{"compound": "(001)-oriented Zr4Rh3Ir surface", "space_group": "I4/mmm, no. 139", "method": "an ML model of the study of adsorption in HSE06+D4 (starting from r2SCAN's structures)", "E_ads of CO (HSE06+D4) [eV]": -2.3}
{"compound": "(021)-oriented VGa2 surface", "space_group": "Cmcm, no. 63", "method": "ML-DFT-r2SCAN", "hydrogen adsorption energy calculated with the r²SCAN functional [eV]": -0.4}
{"compound": "(100)-oriented face-centered cubic Nb surface", "method": "ML-RPBE", "ΔE_CO* (RPBE) [eV]": -2.4}
{"compound": "(110)-oriented WCoIr2 surface", "space_group": "Cmcm, no. 63", "method": "ML-RPBE", "oxygen adsorption energy calculated with the RPBE functional [eV]": -0.3}
{"compound": "(100)-oriented Ag2CdSnSe4 surface", "space_group": "I-4, no. 82", "method": "ML-DFT-r2SCAN", "*NH3 adsorption energy ΔE from r2SCAN [eV]": -0.9}
{"compound": "(210)-oriented HfWSb surface", "space_group": "Pnma, no. 62", "method": "an ML model of the study of adsorption in HSE06 (starting from r2SCAN's structures)", "HSE06 adsorption energy of OH [eV]": -1.6}
{"compound": "Ni3PdZn4", "space_group": "I4/mmm", "system": "(105) surface", "method": "ML-RPBE", "chlorine adsorption energy calculated with the RPBE functional [eV]": -0.9}
{"compound": "(131)-oriented FeS5 surface", "space_group": "Cmmm, no. 65", "method": "ML-RPBE", "ΔE_OH* (RPBE) [eV]": 0.8}
{"compound": "(11-21)-oriented Ba3AuIn3Ge2 surface", "space_group": "P-62m, no. 189", "method": "ML-DFT-r2SCAN", "carbon adsorption energy calculated with the r²SCAN functional [eV]": 3.6}
{"compound": "(150)-oriented LiCuUS3 surface", "space_group": "Cmcm, no. 63", "method": "ML-RPBE", "nitrogen adsorption energy calculated with the RPBE functional [eV]": 0.7}
{"compound": "(0001)-oriented Lu2Fe3Pd15 surface", "space_group": "R-3m, no. 166", "method": "ML-DFT-r2SCAN", "oxygen adsorption energy calculated with the r²SCAN functional [eV]": 0.7}
{"compound": "(100)-oriented Fe5RhPd4 surface", "space_group": "P4/mmm, no. 123", "method": "an ML model of the study of adsorption in HSE06+D4 (starting from r2SCAN+rVV10's structures)", "HSE06-D4 Ead of O [eV]": -0.6}
{"compound": "(331)-oriented LaCu4Ag surface", "space_group": "F-43m, no. 216", "method": "ML-DFT-r2SCAN", "fluorine adsorption energy calculated with the r²SCAN functional [eV]": -2.5}
{"compound": "(100)-oriented La2B5 surface", "space_group": "P21/c, no. 14", "method": "an ML model of the study of adsorption in HSE06 (starting from r2SCAN's structures)", "HSE06 adsorption energy of CO [eV]": -1.9}
{"compound": "(001)-oriented Mg4Ta6Sc6AlSrC9 surface", "space_group": "Cm, no. 8", "method": "an ML model of the study of adsorption in HSE06+D4 (starting from r2SCAN's structures)", "HSE06-D4 Ead of H [eV]": -0.7}
{"compound": "(103)-oriented Ni7SbP2 surface", "space_group": "P4/mmm, no. 123", "method": "ML-RPBE", "hydrogen adsorption energy calculated with the RPBE functional [eV]": -0.4}
{"compound": "(100)-oriented Ti2IrPd5 surface", "space_group": "Pbam, no. 55", "method": "an ML model of the study of adsorption in HSE06+D4 (starting from r2SCAN's structures)", "E_ads of HCOO (HSE06+D4) [eV]": -2.8}
{"compound": "(010)-oriented CuZn2O3 surface", "space_group": "Ama2, no. 40", "method": "ML-RPBE", "sulfur adsorption energy calculated with the RPBE functional [eV]": 0.7}
{"compound": "(0001)-oriented Ti2Ni3Bi3 surface", "space_group": "P-31m, no. 162", "method": "ML-RPBE", "nitrogen adsorption energy calculated with the RPBE functional [eV]": 1.0}
{"compound": "AgGaSe2", "space_group": "I-42d", "system": "(110) surface", "method": "an ML model of the study of adsorption in HSE06+D4 (starting from r2SCAN's structures)", "E_ads of CO (HSE06+D4) [eV]": -0.3}
{"compound": "Ba4Na2InSi3Ge4", "space_group": "R-3m", "system": "(10-17) surface", "method": "ML-DFT-r2SCAN", "oxygen adsorption energy calculated with the r²SCAN functional [eV]": -1.6}
{"compound": "(10-12)-oriented WTe2 surface", "space_group": "P63/mmc, no. 194", "method": "ML-RPBE", "nitrogen adsorption energy calculated with the RPBE functional [eV]": 0.9}
{"compound": "(001)-oriented Gd2RuGa4Sn2 surface", "space_group": "I4/mmm, no. 139", "method": "an ML model of the study of adsorption in HSE06+D4 (starting from r2SCAN's structures)", "HSE06-D4 Ead of F [eV]": -1.2}
{"compound": "(001)-oriented BaThN4 surface", "space_group": "C2, no. 5", "method": "an ML model of the study of adsorption in HSE06 (starting from r2SCAN's structures)", "HSE06 adsorption energy of CO [eV]": -0.8}
{"compound": "(001)-oriented Ti3Ta3Ge4 surface", "space_group": "Amm2, no. 38", "method": "an ML model of the study of adsorption in HSE06 (starting from r2SCAN's structures)", "adsorption energy E_ads of H at the HSE06 level [eV]": -1.2}
{"compound": "(0001)-oriented Sc3Mg2Cr6In4C6 surface", "space_group": "P-3c1, no. 165", "method": "ML-RPBE", "ΔE_OH* (RPBE) [eV]": -0.8}
{"compound": "(11-20)-oriented GaV6S8 surface", "space_group": "R-3, no. 148", "method": "ML-DFT-r2SCAN", "hydrogen adsorption energy calculated with the r²SCAN functional [eV]": -0.1}
{"compound": "(10-10)-oriented HfZr5 surface", "space_group": "P-62m, no. 189", "method": "ML-RPBE", "ΔE_OH* (RPBE) [eV]": -2.1}
{"compound": "Ta3SiC", "space_group": "Cmcm", "system": "(130) surface", "method": "an ML model of the study of adsorption in HSE06 (starting from r2SCAN+rVV10's structures)", "adsorption energy E_ads of S at the HSE06 level [eV]": -2.5}
{"compound": "(01-12)-oriented Tb2OS surface", "space_group": "R3m, no. 160", "method": "ML-RPBE", "hydrogen adsorption energy calculated with the RPBE functional [eV]": -0.9}
{"compound": "Hf2P", "space_group": "P42/mnm", "system": "(110) surface", "method": "an ML model of the study of adsorption in HSE06+D4 (starting from r2SCAN+rVV10's structures)", "HSE06-D4 Ead of H [eV]": -1.4}
{"compound": "(100)-oriented Mn4FeGe3N8 surface", "space_group": "P-4, no. 81", "method": "an ML model of the study of adsorption in HSE06+D4 (starting from r2SCAN's structures)", "HSE06-D4 Ead of O [eV]": 0.3}